ML-r2SCAN+U gives RbCoF3 (space group Pm-3m) a centroid of the phonon DOS of 215 1/cm. ML-r2SCAN meta-GGA predicts that TmFeBi (space group No. 216) has a centroid of the phonon DOS of 120 1/cm. ML-r2SCAN+rVV10 gives LiSrLaAs2 (space group No. 186) a centroid of the phonon DOS of 161 1/cm. ML-r2SCAN meta-GGA predicts that MnAs (space group Fm-3m) has a centroid of the phonon DOS of 151 1/cm. ML-r2SCAN meta-GGA gives Ba2GeB2O7 (space group No. 113) a centroid of the phonon DOS of 464 1/cm. ML-r2SCAN+rVV10 gives CaAu2SiSe4 (space group No. 23) a centroid of the phonon DOS of 154 1/cm. ML-r2SCAN+U predicts that SrMn6Al12O25 (space group No. 123) has a centroid of the phonon DOS of 430 1/cm. ML-r2SCAN+rVV10 predicts that InGa2AgSnTe6 (space group No. 4) has a centroid of the phonon DOS of 110 1/cm. ML-r2SCAN meta-GGA predicts that Bi2TeO4 (space group No. 2) has a centroid of the phonon DOS of 261 1/cm. ML-r2SCAN+U gives CuUO3 (space group R3c) a centroid of the phonon DOS of 273 1/cm. ML-r2SCAN+U gives Ca4Mn3ZrO12 (space group R-3m) a centroid of the phonon DOS of 357 1/cm. ML-r2SCAN+rVV10 gives InGa3Cu2Te7Ir (space group No. 82) a centroid of the phonon DOS of 126 1/cm. ML-r2SCAN meta-GGA predicts that AgMg2LaS4 (space group No. 14) has a centroid of the phonon DOS of 189 1/cm. ML-r2SCAN meta-GGA gives WNb4O6 (space group P4/mmm) a centroid of the phonon DOS of 343 1/cm. ML-r2SCAN meta-GGA predicts that Ba2LaCu4Se8 (space group No. 65) has a centroid of the phonon DOS of 126 1/cm. ML-r2SCAN meta-GGA predicts that MnZrSe3 (space group No. 12) has a centroid of the phonon DOS of 132 1/cm.